# Predictions of a model fitted to DFT for real and hypothetical materials (not calculations)

cubic NdCd(110) on a tetragonal MgF$_2$(100) substrate by ML-r²SCAN+rVV10 with HSE06 band edges (remark: this method failed a lab check; 4f levels left out) -> n-type barrier height 1.9 eV
orthorhombic IrGe(001) on a cubic SrTiO$_3$(100) substrate by ML-r²SCAN+rVV10 with HSE06 band edges (remark: this method failed a lab check) -> n-type barrier height 0.3 eV
hexagonal Pd$_2$Si(10$\bar{1}$0) on a tetragonal ZnSnSb$_2$(100) substrate by ML-r²SCAN+rVV10 with HSE06 band edges (remark: this method failed a lab check) -> n-type barrier height 0.4 eV
cubic TiRu(110) on a cubic SnF$_3$(100) substrate by ML-r²SCAN+rVV10 with HSE06 band edges (remark: this method failed a lab check) -> n-type barrier height 1.1 eV
cubic InTe(100) on a tetragonal Bi$_2$O$_2$Se(112) substrate by ML-r²SCAN+rVV10 with HSE06 band edges (remark: this method failed a lab check) -> n-type barrier height -0.4 eV
cubic MgAg(100) on a tetragonal CuInS$_2$(101) substrate by ML-r²SCAN+rVV10 with HSE06 band edges (remark: this method failed a lab check) -> n-type barrier height 0.2 eV
R-3c Ni3C(10-14) on P-4m2 AlInP2(100) [zincblende (110)] by ML-r²SCAN+rVV10 with HSE06 band edges (remark: this method failed a lab check) -> n-type barrier height 1.1 eV
cubic Ti$_3$AlC(100) on a tetragonal ZnF$_2$(100) substrate by ML-r²SCAN+rVV10 with HSE06 band edges (remark: this method failed a lab check) -> n-type barrier height 1.0 eV